crystal; space group; system; functional; formation energy [eV]
hexagonal Nb3Ni10Si2Sn5; P6_3/mmc; Vac_Ni× defect, Ni-rich conditions; ML-PBEsol; 0.64
orthorhombic CoMnSi; Pnma; Vac_Co× defect, Co-rich conditions; ML-r2SCAN; 1.74
monoclinic GeRhY2; P2_1/m; Vac_Y× defect, Y-rich conditions; ML-r2SCAN; 3.36
orthorhombic scandium oxide; Pbca; Vac_O× defect, O-rich conditions; ML-r2SCAN; 6.74
orthorhombic antimony telluride; Pnma; Vac_Sb× defect, Sb-rich conditions; ML-r2SCAN+rVV10; 1.24
tetragonal CdSe4SnTl2; I-42m; Vac_Se× defect, Se-rich conditions; ML-r2SCAN+rVV10; 1.64
cubic Cu3Mg; Pm-3m; Vac_Cu× defect, Cu-rich conditions; ML-r2SCAN; 0.79
Na2Ni2Si2O7; P-31m; neutral O vacancy, O-rich; ML-r2SCAN+U; 6.00
monoclinic PSeTe2Y4; P2/m; Vac_Te× defect, Te-rich conditions; ML-r2SCAN+rVV10; 4.07
orthorhombic As2CaPd5; Immm; Vac_Ca× defect, Ca-rich conditions; ML-r2SCAN; 3.70
orthorhombic GeHf3N4O2; Ibca; Vac_N× defect, N-rich conditions; ML-r2SCAN; 3.06
orthorhombic Co2GeNSr; Cmcm; Vac_Ge× defect, Ge-rich conditions; ML-r2SCAN; 2.81